Calculated results with some random noise added

crystal  space group  case  functional  result
InGaAs2  -  Li in interstitial configuration in the +1 charge state, ordered zinc-blende  approximate HSE06  migration barrier (within the (0 0 1) plane) 0.53 eV
AlAs  F-43m  N interstitial with charge -1, zinc-blende  approximate HSE06  migration barrier (in all three dimensions) 1.36 eV